Machine-learning estimates for known or invented materials (not first-principles results).

Calculations on a neutral vacancy on the As sublattice in AlAsS<sub>4</sub> in I-4, #82 (As-rich) with ML-r2SCAN yield a formation energy of 2.52 eV. Calculations on a neutral Sb vacancy in In2Sb6Te9O3 in P21 (Sb-rich) with ML-r2SCAN+rVV10 yield a formation energy of 0.94 eV. Calculations on a neutral vacancy on the Ni sublattice in PtNi<sub>6</sub>Fe in P-6m2, #187 (Ni-rich) with ML-r2SCAN yield a formation energy of 1.25 eV. Calculations on a neutral Ag vacancy in Ag2GeTeO2 in Imm2 (Ag-rich) with ML-r2SCAN+rVV10 yield a formation energy of 0.40 eV. Calculations on a neutral N vacancy in Ti4Au4N3 in R-3m (N-rich) with ML-r2SCAN yield a formation energy of 3.47 eV. With ML-r2SCAN+U, we obtain for a neutral vacancy on the O sublattice in Mg<sub>16</sub>Cu<sub>3</sub>O<sub>19</sub> in R-3, #148 (O-rich) a formation energy of 3.96 eV. Calculations on a neutral vacancy on the Li sublattice in IrAu<sub>2</sub>Li<sub>2</sub> in Fdd2, #43 (Li-rich) with ML-r2SCAN yield a formation energy of 1.46 eV. Calculations on a neutral vacancy on the S sublattice in Sc<sub>6</sub>OS<sub>5</sub> in C2/m, #12 (S-rich) with ML-r2SCAN yield a formation energy of 4.49 eV.